Output of a DFT surrogate for real and hypothetical materials

At the ML-HSE06 hybrid DFT level, the (010) surface of Zn2Mg7O9 (Pc) (from the bulk band edges) shows an ionization potential (IP) of 6.31 eV.
At the ML model of a dielectric-dependent hybrid + SOC level, the β-(AlₓGa₁₋ₓ)₂O₃ (x = 0.625)/β-(AlₓGa₁₋ₓ)₂O₃ (x = 0.75) heterojunction, (010) orientation, at the in-plane lattice constant of β-Ga₂O₃ (remark: this method failed a lab check) shows a valence band discontinuity ΔEv (positive if higher in β-Al₁.₂₅Ga₀.₇₅O₃) of 0.07 eV.
At the ML-r2SCAN meta-GGA level, Bi3Zr on amorphous SiO2 (remark: a learned potential made the glass; this method failed a lab check) shows an eWF of 4.10 eV.
According to ML-r2SCAN meta-GGA, the Cr₃Ge/AlP (110) metal-semiconductor junction has an interfacial energy per unit area (γ_int) of 1.77 J m⁻².
According to ML-r2SCAN meta-GGA, NaBeB₃O₆ (C222₁) has an ε∞ (r2SCAN) of 2.32.
According to ML-r2SCAN meta-GGA, NiCa on amorphous SiO2 (remark: a learned potential made the glass) has an unrelaxed work of adhesion of 2.07 J m⁻².
According to ML-r²SCAN+rVV10, K₃ICl₂ (P3̄m1) has a CBM effective mass of 0.41 mₑ.
At the ML model of a learned potential level, amorphous (SiO₂)₀.₆₂₆(MgO)₀.₂₅₇(Al₂O₃)₀.₁₁₇ shows a volumetric mass density of 2.47 g cm⁻³.